Surrogate-model predictions

Ge, diffusion of the Mo_{Ge}-Vac_{Ge} complex, singly negative
functional: ML-estimated r²SCAN
migration barrier: 1.23 eV

4H-SiC [P63mc, hexagonal], Na in an interstitial position neighboring a B-for-Si substitution
functional: surrogate HSE06
binding energy of the complex for neutral pair from neutral constituents (energy released on pairing): 3.77 eV

GaN [P63mc], Ta migration by the interstitial mechanism, wurtzite, charge +1
functional: ML-r²SCAN
migration barrier: 1.34 eV

HfZrO4 [Pc], Fe on Zr's site next to Ta on Hf's site, an ordered alloy
functional: surrogate HSE06
binding energy of the complex for Fe_{Zr}^2- + Ta_{Hf}^+ ⇌ (Fe_{Zr}-Ta_{Hf})^- (energy released on pairing): 0.52 eV

Si, vanadium in an interstitial position neighboring a substitutional Al dopant
functional: ML-HSE06
binding energy of the complex for EF at the VBM (energy released on pairing): 1.19 eV

monoclinic ZrO2 [P21/c, monoclinic], F in an interstitial position neighboring a S-for-O substitution
functional: estimated HSE06
remark: shallow levels aren't counted
(−/+) level relative to the valence band maximum: 2.6 eV

AlN, Zr-for-Al substitution neighboring an As-for-Al substitution
functional: ML-HSE06
remark: shallow levels aren't counted
(−/0) level relative to the valence band maximum: 4.46 eV

bixbyite In2O3 [Ia-3, cubic], Zr_{i} diffusion, doubly positive
functional: ML-HSE06
migration barrier: 1.86 eV

diamond-cubic C [Fd-3m, cubic], Sr_{i} diffusion, doubly positive
functional: ML-predicted r²SCAN
migration barrier: 2.72 eV

corundum (Al2O3), Ga-for-Al substitution neighboring a Fe-for-Al substitution
functional: ML-predicted HSE06
binding energy of the complex for neutral pair from neutral constituents (energy released on pairing): 0 eV

ZnTe, Ta-for-Zn substitution neighboring a Sr-for-Zn substitution
functional: ML-estimated HSE06
binding energy of the complex for EF at the CBM (energy released on pairing): 0.08 eV

wurtzite ZnO [P63mc], In on Zn's site next to interstitial Ni
functional: surrogate HSE06
binding energy of the complex for EF at midgap (energy released on pairing): -0.59 eV

MgO [Fm-3m], I on O's site next to Li on Mg's site
functional: ML-predicted HSE06
binding energy of the complex for I_{O}^+ + Li_{Mg}^- ⇌ (I_{O}-Li_{Mg})^0 (energy released on pairing): 1.27 eV

anatase TiO2, Mg-for-Ti substitution neighboring a Ba-for-Ti substitution
functional: ML-HSE06
binding energy of the complex for Ba_{Ti}^0 + Mg_{Ti}^0 ⇌ (Ba_{Ti}-Mg_{Ti})^0 (energy released on pairing): 1.13 eV

Si3N4 [P63/m], Ti migration by the interstitial mechanism, β-phase, charge +3
functional: ML-estimated r²SCAN
migration barrier: 0.68 eV

cubic Y2O3 [Ia-3, cubic], La-for-Y substitution neighboring a Fe-for-Y substitution
functional: surrogate HSE06
binding energy of the complex for Fe_{Y}^0 + La_{Y}^0 ⇌ (Fe_{Y}-La_{Y})^0 (energy released on pairing): 0.21 eV

monoclinic HfO2 [P21/c], Al on Hf's site next to interstitial N
functional: estimated HSE06
binding energy of the complex for Fermi level at the host's own trapped hole's level (energy released on pairing): 2.31 eV

hexagonal La2O3 [P-3m1, trigonal], diffusion of the C_{O}-Vac_{O} complex, doubly positive
functional: ML-estimated r²SCAN
migration barrier: 1.46 eV

InP, Ga-for-In substitution neighboring a Cl-for-P substitution
functional: ML-estimated HSE06
binding energy of the complex for Cl_{P}^2+ + Ga_{In}^0 ⇌ (Cl_{P}-Ga_{In})^2+ (energy released on pairing): 0.13 eV

InGaZnO4 [P2/m], Mn on Ga's site next to Si on Zn's site, an ordered alloy
functional: estimated HSE06
remark: shallow levels aren't counted
(2+/3+) level relative to the valence band maximum: 0.45 eV

2H-WSe2 [P63/mmc], Al on W's site next to Nb on W's site
functional: estimated HSE06
remark: shallow levels aren't counted
(3−/2−) level relative to the valence band maximum: 0.99 eV

2H-MoS2 [P63/mmc, hexagonal], Na-for-Mo substitution neighboring an Al-for-Mo substitution
functional: ML-predicted HSE06
binding energy of the complex for neutral pair from neutral constituents (energy released on pairing): 1.05 eV

alpha-quartz SiO2, I-for-O substitution neighboring a Ga-for-Si substitution
functional: surrogate HSE06
binding energy of the complex for EF at the CBM (energy released on pairing): 0.88 eV

zinc-blende GaAs, diffusion of As-site Br via As vacancies, 3+ charge state
functional: ML-estimated r²SCAN
migration barrier: 2.39 eV